Estimates, from a fitted model

ML-estimated thermal conductivity [W/(m K)]
Mg₈Sn₃Si 3.84
Sn₃As₄Pd 14.4
MgFe₄Si₄O₁₅ 5.3
BaIr₃.₃Sr₀.₇S₈ [C2/m, monoclinic] 3.12
Al₆As₂Ni₃S₁₇ 2.24
RbYb2AgSe4 0.90
KDyZnSe3 1.29
In₆.₇₉Ga₀.₂₁AlSb₈ [F4̄3m, cubic] 4.23